Ca1 P10 Si7 in P1 by ML-r2SCAN -> widest phonon gap 20 cm-1